tetragonal ZrPd₇Sb₂ (I4/mmm, #139) was studied in ML-r²SCAN, where its formation energy per atom equals -0.58 eV/atom.
Within ML-r2SCAN+rVV10, amorphous 79CaO·21TiO₂ (remark: a learned potential made the glass) is found to have a formation energy of -3.19 eV/atom.
monoclinic BaZrF₆ (1 0 2) (P2₁/c, #14) was studied in ML-r²SCAN, where its IP equals 9.22 eV.
triclinic AgMoF₆ (P1̄, #2) was studied in ML-r2SCAN+U, where its shear modulus equals 6.5 GPa.
Within ML-r2SCAN+rVV10, amorphous 81Al₂O₃·5.7La₂O₃·9.5HfO₂·3.8Ta₂O₅ (remark: a learned potential made the glass) is found to have a Young's modulus E of 147 GPa.
Within ML-r²SCAN, trigonal Ca₂TeF₂ (P3̄m1, #164) is found to have a bulk modulus of 60 GPa.
Within ML-r2SCAN+rVV10, orthorhombic Ba₆P₃Se (Cmc2₁, #36) (remark: without LO-TO splitting) is found to have a highest optical phonon frequency at Γ of 236 1/cm.
Within an ML model of a dielectric-dependent hybrid+SOC, the junction between β-Al₀.₂₅In₀.₂₅Ga₁.₅O₃ and β-AlGaO₃ grown on β-Al₁.₂₅Ga₀.₇₅O₃(010) (remark: this method failed a lab check) is found to have a barrier height for electrons going from the first layer to the second layer of 1.25 eV.
monoclinic Ca₂Ni(OH)₆ (P2₁/c, #14) was studied in ML-r2SCAN+U (remark: without LO-TO splitting), where its highest optical phonon frequency at Γ equals 3775 1/cm.
Within ML-r2SCAN+rVV10 with HSE06 band edges, P63/mmc MoSe2(0001) on I4/mmm Ba2ZrS4(001) is found to have a barrier height for holes going from the film to the substrate of -0.03 eV.
Within ML-r²SCAN, orthorhombic Cu₄Zn₂Ge (Cmmm, #65) is found to have a formation energy per atom of 0.03 eV/atom.
the valentinite-type Sb₂O₃(100)–Cu₃Au(111) interface was studied in ML-r2SCAN+rVV10 with HSE06 band edges, where its Schottky barrier to the conduction band equals 1.21 eV.
Within ML-r²SCAN, orthorhombic AlRhO₃ (0 0 1) (Pnma, #62) (from the bulk band edges) is found to have an IP of 5.67 eV.
Within ML-r²SCAN, orthorhombic Sc₁₀Ti₃NbAg₆Mo₂ (Immm, #71) is found to have a shear modulus of 35.7 GPa.
Na₂Se(111) on Gd₂Ti₂O₇(110) was studied in ML-r2SCAN+rVV10 (remark: this method failed a lab check), where its W_sep equals 0.61 J m⁻².
monoclinic NaZnO₂ (C2/m, #12) was studied in ML-r²SCAN, where its formation energy per atom equals -1.34 eV/atom.
Within ML-r2SCAN+rVV10 with HSE06 band edges, a CrSb(101̄0) contact on Rh₂O₃(010) (remark: this method failed a lab check) is found to have a Schottky barrier to the conduction band of 1.02 eV.
the a-Ga₀.₇Ti₀.₃O₁.₆₅/4H-SiC interface was studied in ML-r2SCAN with hybrid band edges (remark: a learned potential made the glass; this method failed a lab check), where its barrier height for electrons going from the semiconductor to the insulator equals -0.07 eV.
a-Ca₀.₄₁Ti₀.₃₆Hf₀.₂₃O₁.₄₇₄N₀.₀₇₈ was studied in ML-r2SCAN+rVV10 (remark: a learned potential made the glass), where its formation energy equals -3.35 eV/atom.
Within ML-r²SCAN, tetragonal NbV₅Ga₂ (I4̄m2, #119) is found to have a ħω_p of 2.25 eV.
orthorhombic Ta₄AlSiC₂ (Imma, #74) was studied in ML-r²SCAN, where its predicted band-gap energy equals 0.00 eV.
K5Li2Sc2PdF15 (Fm-3m) was studied in ML-r²SCAN, where its conduction-band effective mass equals 28 m_e.
Within ML-r2SCAN+rVV10 with HSE06 band edges, Fddd Sc2Te3(001) on I4/mmm BaO2(001) is found to have a barrier height for holes going from the film to the substrate of 2.29 eV.
the a-Si₀.₉Mg₀.₁O₁.₉/3C-SiC interface was studied in ML-r2SCAN with hybrid band edges (remark: a learned potential made the glass; this method failed a lab check), where its barrier height for electrons going from the semiconductor to the insulator equals 3.65 eV.
triclinic ThNb₂InC₂ (P1, #1) was studied in ML-r²SCAN, where its ħω_p equals 2.50 eV.
Within ML-r²SCAN, monoclinic AlSiO₂N (0 1 0) (P2₁/c, #14) is found to have an IP of 6.57 eV.
Within ML-r2SCAN+rVV10, GaSe monolayer on an Ag(110) electrode is found to have a work of separation without relaxation of 0.53 J m⁻².
Within ML-PBEsol, rhombohedral HfPt₂Be₈ (R3m, #160) is found to have a predicted band-gap energy of 0.00 eV.
Within ML-HSE06+SOC, CdS0.625Te0.375/In0.0625Al0.9375As0.125Sb0.875 on Zn0.75Mg0.25Te(110) (remark: this method failed a lab check) is found to have a barrier height for electrons going from the first layer to the second layer of 1.13 eV.
Within ML-r²SCAN, amorphous 93.6GeO₂·6.4Y₂O₃ (remark: a learned potential made the glass) is found to have a formation energy of -2.26 eV/atom.
orthorhombic SrNi₂F₄ (Fddd, #70) was studied in ML-r²SCAN, where its predicted band-gap energy equals 0.57 eV.
The (20-21) surface of Sc2AlN3 (P63/mmc) was studied in ML-r²SCAN, where its IP equals 4.19 eV.